{"formula": "Sr2CdNiPt6 intermetallic", "sg": "Pm-3m", "xc": "ML-r2SCAN", "spin polarization at the Fermi level [%]": -9}
{"formula": "Sc3Pt2Ni2", "sg": "P-1", "xc": "ML-r2SCAN", "spin polarization at the Fermi level [%]": -1}